Machine-learning estimates, not calculations

Crystal & Theory & Remark & Result \\
\hline
tetragonal Mo$_2$B (001)/cubic RuS$_2$ (100) junction & ML-r²SCAN+rVV10 & this method failed a lab check: work of separation & separation work 3.84 J m-2 \\
rutile RuO$_2$ (110)/cubic CsAu (110) junction & ML-r²SCAN+rVV10 & this method failed a lab check: work of separation & separation work 0.92 J m-2 \\
Pm-3n Nb3Pt(100) on R-3c LaAlO3(11-20) & ML-r²SCAN+rVV10 & this method failed a lab check: work of separation & separation work 2.08 J m-2 \\
P4/nmm TaMoN(001) on Cmcm BaPd(010) & ML-r²SCAN+rVV10 & - & separation work 0.92 J m-2 \\
zircon-type ZrSiO$_4$ (110)/xenotime TbPO$_4$ (110) junction & ML-r²SCAN+rVV10 & - & separation work 1.44 J m-2 \\
hcp Lu (10$\bar{1}$0)/orthorhombic TcP$_3$ (100) junction & ML-r²SCAN+rVV10 & this method failed a lab check: work of separation & separation work 3.43 J m-2 \\
ZrSi2-type HfGe$_2$ (021)/emplectite BiCuS$_2$ (001) junction & ML-r²SCAN+rVV10 & this method failed a lab check: work of separation & separation work 0.74 J m-2 \\
Fm-3m HoTe(100) on I-4 Cu2ZnGeTe4(001) & ML-r²SCAN+rVV10 & this method failed a lab check: work of separation & separation work 1.15 J m-2 \\
NiAl(110) on Nb2O5(111) (B-type pentoxide structure) & ML-r²SCAN+rVV10 & this method failed a lab check: a work of adhesion's change between two substrates & ideal work of separation (W$_{sep}$) 1.07 J m-2 \\
fcc Pd (111)/orthorhombic LaOS (111) junction & ML-r²SCAN+rVV10 & this method failed a lab check: work of separation & separation work 1.4 J m-2 \\
P6/mmm VB2(10-11) on P6/mmm TaB2(0001) & ML-r²SCAN+rVV10 & - & separation work 4.91 J m-2 \\
cubic LiZn (100)/cubic RuAl (100) junction & ML-r²SCAN+rVV10 & - & separation work 4.31 J m-2 \\
Fm-3m Pt(100) on Fm-3m Rh(111) & ML-r²SCAN+rVV10 & - & separation work 4.51 J m-2 \\
rhombohedral KBrO$_3$ (11$\bar{2}$0)/orthorhombic Ca$_2$Sn (001) junction & ML-r²SCAN+rVV10 & - & separation work 1.2 J m-2 \\
rhombohedral Bi$_3$Se$_4$ (0001)/rock-salt PaN (111) junction & ML-r²SCAN+rVV10 & - & separation work 3.2 J m-2 \\
hexagonal C (0001)/chalcopyrite AgGaTe$_2$ (101) junction & ML-r²SCAN+rVV10 & this method failed a lab check: work of separation & separation work 0.25 J m-2 \\
fcc Al (111)/orthorhombic HfSi (001) junction & ML-r²SCAN+rVV10 & - & separation work 2.15 J m-2 \\
trigonal CaIr$_2$P$_2$ (10$\bar{1}$0)/tetragonal Sr$_4$As$_2$O (001) junction & ML-r²SCAN+rVV10 & - & separation work 1.66 J m-2 \\
hexagonal Ti$_3$Se$_4$ (10$\bar{1}$0)/monoclinic CoGe (100) junction & ML-r²SCAN+rVV10 & - & separation work 1.74 J m-2 \\
I41/amd Sn(110) on F-43m ZnSe(100) & ML-r²SCAN+rVV10 & this method failed a lab check: work of separation & separation work 0.83 J m-2 \\
cubic MgSe (100)/orthorhombic Sr$_2$In$_2$O$_5$ (100) junction & ML-r²SCAN+rVV10 & - & separation work 1.17 J m-2 \\
hcp Lu (0001)/rhombohedral HgIn (10$\bar{1}$4) junction & ML-r²SCAN+rVV10 & - & separation work 2.42 J m-2 \\
Pm-3m ZrRu(110) on Pnma LaAsTe(001) & ML-r²SCAN+rVV10 & this method failed a lab check: work of separation & separation work 1.77 J m-2 \\
hexagonal NbN (10$\bar{1}$1)/monoclinic Bi$_2$Se$_3$O$_{10}$ (110) junction & ML-r²SCAN+rVV10 & this method failed a lab check: work of separation & separation work 4.14 J m-2 \\
cubic Fe (110)/η′-Cu$_6$Sn$_5$ (100) junction & ML-r²SCAN+rVV10 & - & separation work 2.79 J m-2 \\
AuCu3-type TmIn$_3$ (100)/Heusler Co$_2$FeSi (100) junction & ML-r²SCAN+rVV10 & - & separation work 3.25 J m-2 \\
brownmillerite-type Ca$_2$Al$_2$O$_5$ (010)/Ruddlesden-Popper Ba$_2$ZrS$_4$ (001) junction & ML-r²SCAN+rVV10 & - & separation work 1.02 J m-2 \\
rhombohedral Sb$_2$TeSe$_2$ (0001)/rhombohedral SbI$_3$ (01$\bar{1}$2) junction & ML-r²SCAN+rVV10 & - & separation work 0.2 J m-2 \\
I4/mmm NbPd3(001) on I4/mmm Pa(110) & ML-r²SCAN+rVV10 & - & separation work 4.33 J m-2 \\
cubic InSb (110)/orthorhombic LaGaO$_3$ (100) junction & ML-r²SCAN+rVV10 & - & separation work 0.68 J m-2 \\
hexagonal NiSb (10$\bar{1}$1)/cubic Ir (110) junction & ML-r²SCAN+rVV10 & - & separation work 4.04 J m-2 \\
cubic RuAl (111)/fcc Al (111) junction & ML-r²SCAN+rVV10 & - & separation work 5.22 J m-2 \\